## V(110) on YTaO4(010) (M′-fergusonite structure)
ML-r2SCAN+rVV10 with HSE06 band edges results
n-type barrier height: 1.23 eV

## non-crystalline 56.3SrO·14.9Al$_2$O$_3$·28.7SiO$_2$
ML-r2SCAN meta-GGA results
remark: a learned potential made the glass
predicted band gap including tail states: 3.97 eV

## FeNi$_6$Pt$_2$ [C2/m], (021) slab
ML-r2SCAN meta-GGA results
work function φ: 4.67 eV

## SrIn$_4$S$_7$ [Pmn2$_1$], In$_{S}$ defect
ML-r2SCAN with HSE06 band edges results
remark: further charges may be stable
(0/−1) charge transition level above the VBM: 2.24 eV

## Pd2Ge on GaAs(001)
ML-r2SCAN meta-GGA results
interfacial energy per unit area (γ$_{int}$): 0.95 J/m^2

## Nb$_{0.6}$Ti$_{0.4}$O$_{2.3}$ on a 4H-SiC substrate
ML-r2SCAN with hybrid band edges results
remark: a learned potential made the glass; this method failed a lab check
ΔE$_c$ (Nb$_{0.6}$Ti$_{0.4}$O$_{2.3}$ relative to 4H-SiC): -0.24 eV

## MnRh$_4$In$_3$ [Im$\bar{3}$m]
ML-r2SCAN meta-GGA results
shear modulus: 75 GPa

## Sr$_4$AsAl$_3$ [Pmm2]
ML-r2SCAN meta-GGA results
bulk modulus B: 32.6 GPa

## Ir3Al [Pm-3m], (111) surface
ML-r2SCAN meta-GGA results
E$_{ad}$ of O using r²SCAN: 0.00 eV

## Fm$\bar{3}$m KCl (110) grown on Pm$\bar{3}$m BaSnO$_3$ (110)
ML-r2SCAN+rVV10 with HSE06 band edges results
ΔE$_v$ (KCl relative to BaSnO$_3$): -0.83 eV

## La$_3$Dy$_4$Co$_3$S$_5$O$_{22}$ [P$\bar{1}$]
ML-r2SCAN+U results
remark: without LO-TO splitting
highest Γ-point phonon frequency: 999 cm^-1

## Ta$_3$Nb$_3$Ir$_2$ [R32], (11$\bar{2}$0) slab
ML-r2SCAN meta-GGA results
work function φ: 4.05 eV

## SrMoVO$_5$ [C2/c]
ML-HSE06 hybrid DFT results
high-frequency dielectric constant ε$_∞$: 6.19

## Ti$_5$CrCo$_6$ [Cmmm], Co–Cr exchange defect, charge: 0
ML-r2SCAN meta-GGA results
energy cost of swapping two nearby atoms: 0.15 eV

## amorphous Cr7Te93
ML-r2SCAN+rVV10 results
remark: a learned potential made the glass
volumetric mass density: 5.69 g/cc

## Fm$\bar{3}$m CaTe (100) with a P6$_3$/mmc Nb$_4$AlC$_3$ (0001) overlayer
ML-r2SCAN+rVV10 results
remark: this method failed a lab check
interfacial work of separation: 1.41 J/m^2

## Ra$_2$As$_2$S$_6$ [P2$_1$/c]
ML-r2SCAN meta-GGA results
shear modulus: 11.4 GPa

## Nb$_4$KrF$_{22}$ [P$\bar{1}$]
ML-r2SCAN+rVV10 results
CBM effective mass: 32 m0

## Cs2Se2O5 [P1], (11-1) surface
ML-r2SCAN meta-GGA results
γ$_{surf}$: 0.16 J/m^2

## BaLa2ZnS5 [I4/mcm], Mg on S's site, in the growth that favours it most
ML-r2SCAN with HSE06 band edges results
remark: further charges may be stable
formation energy (E$_F$ = E$_g$/2): 1.48 eV

## non-crystalline 63.9Ta$_2$O$_5$·36.1BaO
ML-r2SCAN meta-GGA results
remark: a learned potential made the glass
static dielectric constant: 17.1

## Al$_3$Cr/ZrO$_2$ stack
ML-r2SCAN meta-GGA results
remark: a learned potential made the glass; this method failed a lab check
metal gate effective work function: 3.63 eV

## amorphous Zr38Hf29Al28Y5 oxynitride with 46% N
ML-r2SCAN with HSE06's shift results
remark: a learned potential made the glass; this method failed a lab check
predicted optical band gap (Tauc): 3.36 eV

## BaLiTlZnO$_4$ [I$\bar{4}$2m], (112) slab, from the bulk band edges
ML-HSE06 hybrid DFT results
ionization potential (IP): 6.15 eV

## Bi$_8$Br$_{16}$Cl$_7$F [R$\bar{3}$c]
ML-r2SCAN+rVV10 results
shear modulus: 7.8 GPa

## AlCrO$_4$F [P4$_1$22]
ML-r2SCAN+rVV10 and HSE06 results
low-frequency dielectric constant: 7.0

## LiCa$_2$InGe$_2$ [Pnma]
ML-r2SCAN meta-GGA results
bulk modulus B: 48.6 GPa

## BaNi$_2$Ta$_2$O$_8$ [R$\bar{3}$], (01$\bar{1}$2) slab, from the bulk band edges
ML-r2SCAN+U results
ionization potential (IP): 6.30 eV

## non-crystalline 81.2SiO$_2$·14.6TiO$_2$·4.2B$_2$O$_3$
ML-r2SCAN+rVV10 results
remark: a learned potential made the glass
formation energy: -2.98 eV per atom

## diamond (111) contacted by Co$_2$Si
ML-r2SCAN meta-GGA results
interfacial energy per unit area (γ$_{int}$): 3.57 J/m^2

## Ca$_3$CdO$_4$ [P4/mmm], (111) slab
ML-r2SCAN+rVV10 results
ionization potential (IP): 4.20 eV

## Zn solute in Al at 800 K
ML-r2SCAN meta-GGA results
ΔG$_{seg}$ (bulk → GB): -0.16 eV